La3FeTe2 [Fm-3m] by ML-r2SCAN+rVV10 -> plasma frequency 2.25 eV